## CsBrF in I4/mmm
ML-r²SCAN+rVV10 results
hole mass (in the ab plane): 4.6 m_e

## GdAgZnF₆ (gadolinium silver zinc fluoride) in P4₂nm
ML-DFT (r2SCAN) results
hole mass (in the ab plane): 7.0 m_e

## La2Hf2O5Se2 in I4/mmm
ML-DFT (r2SCAN) results
hole mass (in the ab plane): 0.46 m_e

## Ca2Bi2Te5 in P-3m1
ML-r²SCAN+rVV10 results
hole mass (in the ab plane): 0.42 m_e